- cubic Ni6SiO8 in Fm-3m: ML-r2SCAN+U and HSE06 elastic stiffness C44 101 GPa
- Y12TiFe8Bi2B2N in C2: ML-DFT-r2SCAN elastic stiffness C44 37 GPa
- rhombohedral Y8C3Se3S in R-3m: ML-DFT-r2SCAN elastic stiffness C44 66 GPa
- orthorhombic GaY2Ge in Amm2: ML-DFT-r2SCAN elastic stiffness C44 52 GPa
- rhombohedral Ni9Mg2Ca in R-3m: ML-DFT-r2SCAN elastic stiffness C44 66 GPa
- Ti5Ga2Sb in I4/mcm: ML-DFT-r2SCAN elastic stiffness C44 80 GPa
- trigonal ZrMgAm3Sb4 in P31m: ML-DFT-r2SCAN elastic stiffness C44 34 GPa
- trigonal B12Sb2As4O27 in P3: ML-DFT-r2SCAN elastic stiffness C44 17 GPa
- Sr2LaMgN in P2221: ML-r2SCAN+rVV10 elastic stiffness C44 19 GPa
- Ba2Mg36P15N10 in P-3m1: ML-r2SCAN+rVV10 elastic stiffness C44 47 GPa
- CaLu6Sc3As2Pd6 in P1: ML-DFT-r2SCAN elastic stiffness C44 32 GPa
- orthorhombic Ni2Be3Mg7 in Cmcm: ML-DFT-r2SCAN elastic stiffness C44 43 GPa
- orthorhombic Hf6Al11SiSnAs3 in Pmmm: ML-DFT-r2SCAN elastic stiffness C44 72 GPa
- Be2IrIn8 in P4/mmm: ML-DFT-r2SCAN elastic stiffness C44 17 GPa
- K6O2S in C2/m: ML-DFT-r2SCAN elastic stiffness C44 9 GPa
- tetragonal ThSc4 in I4/m: ML-DFT-r2SCAN elastic stiffness C44 39 GPa
- tetragonal Rh2CoV in P4/mmm: ML-DFT-r2SCAN elastic stiffness C44 175 GPa
- orthorhombic MgBa5 in Cmmm: ML-DFT-r2SCAN elastic stiffness C44 6 GPa
- Zr4Ta2PtC4 in Cmcm: ML-DFT-r2SCAN elastic stiffness C44 108 GPa
- LaCuAs3 in P-31m: ML-DFT-r2SCAN elastic stiffness C44 31 GPa
- tetragonal PtHgZnLu2S6 in P42/mmc: ML-DFT-r2SCAN elastic stiffness C44 20 GPa
- triclinic S7H3OIF2 in P-1: ML-r2SCAN+rVV10 elastic stiffness C44 7 GPa
- tetragonal ordered Sn0.8Ge0.2Nb in I4/mmm: ML-DFT-r2SCAN elastic stiffness C44 61 GPa
- triclinic Ge5H12C6NO7 in P-1: ML-r2SCAN+rVV10 elastic stiffness C44 10 GPa
- monoclinic Pd3Co3ScSe in Pm: ML-DFT-r2SCAN elastic stiffness C44 46 GPa
- cubic Mo3Ca2O9 in Im-3: ML-DFT-r2SCAN elastic stiffness C44 77 GPa
- hexagonal CuPd6W in P-6: ML-DFT-r2SCAN elastic stiffness C44 86 GPa
- rhombohedral Zr2Li4Si3O12 in R-3c: ML-DFT-r2SCAN elastic stiffness C44 62 GPa
- tetragonal RuRh2Ti3 in P4/mmm: ML-DFT-r2SCAN elastic stiffness C44 65 GPa
- cubic BiCs3O3 in P213: ML-r2SCAN+rVV10 elastic stiffness C44 8 GPa
- Li2HgSnTe2S2 in C2: ML-r2SCAN+rVV10 elastic stiffness C44 18 GPa
- tetragonal Pd12NbTi2Hf in P4/mmm: ML-DFT-r2SCAN elastic stiffness C44 107 GPa